Neither calculated nor measured, every value below is a machine-learned model's estimate of what the named method would find. Some random noise has been added.

For Bi substituting for Si at an interface site in the La2Ni3/Si(001) stack (remark: an idealized interface), the dopant segregation energy expected from ML-predicted r2SCAN is about -1.8 eV.
The ML-predicted HSE06 functional places the interstitial-to-cluster binding energy for an interstitial Cr atom added to a single P4V defect in silicon (remark: all defects neutral) at about 2.04 eV.
The short answer is that the ML-predicted HSE06 neutral binding energy (referenced to the two isolated neutral defects, positive if pairing is favoured) for the nearest-neighbour configuration of the Cu-on-Zr substitution and an extra B atom between lattice sites in HfZrO4 (Pc) is 6.0 eV.
For the first-neighbour pair formed by one Pt atom in place of a host Mg atom and an empty O lattice site in rock-salt MgO, the binding energy (separated minus paired, all defects neutral) expected from ML-predicted HSE06 is about 4.07 eV.
If you need the binding energy (separated minus paired, all defects neutral) for a complex of S occupying one O site and Ba at a site normally held by Al at nearest-neighbour separation in α-Al2O3, ML-predicted HSE06 gives 0.4 eV.
Method: ML-predicted r2SCAN+rVV10; property: work of separation (relaxed separated slabs minus the joined interface, per unit area, with the impurity on its preferred side); structure: Cu(111) deposited over an amount of H equivalent to 0.41 ML on MoSi-ended Mo3Si(001) (A15 structure) (remark: this method has passed no lab check, and failed one on pairs that react); value: about 2.6 J/m2.
The table lists the ML-predicted r2SCAN interface segregation energy (lowest-energy interface site minus semiconductor bulk site) for substitutional Ge on the Si site at the interface of PtGe (MnP type) on Si(001) (remark: an idealized interface) as -0.4 eV.
Entry for Li(110)/N-ended Ta2N(-12-11) (ε-Fe2N structure) with 2.0 atoms/nm² of Cl between film and substrate (remark: not checked against measurements): ML-predicted r2SCAN interfacial work of separation (both surfaces relaxed, impurity retained by the one that binds it more strongly) = 2.2 J/m².
The ML-predicted r2SCAN data give the best-site segregation energy (interface minus semiconductor interior) for the Mo_i defect at the junction of CoSi and Ge(001) (remark: an idealized interface) as -2.7 eV.
In this work, the interfacial dopant segregation energy for a single Au interstitial at the Si(111) face beneath a layer of NbPt2 (remark: an idealized interface) at the ML-predicted r2SCAN level is -2.12 eV.
ML-predicted HSE06 predicts the association energy (energy released on pairing, with all species neutral) for the Nb_i defect as a nearest neighbour of the F_O substitutional defect in CeO2 (Fm-3m) to be 0.2 eV.
This section concerns P at a site normally held by O and F at a site normally held by O on neighbouring sites in litharge-type SnO (remark: all defects neutral), whose pair binding energy in ML-predicted HSE06 is about 1.01 eV.
